compound, space group, functional, remark, predicted band gap with spin-orbit coupling [eV]
RbTmGe, Pnma, ML-DFT-HSE06, 4f levels left out, 0.96
Ca₂Rh₄Sb₃P, "P4̄m2, tetragonal", ML-DFT-r2SCAN, -, 0.00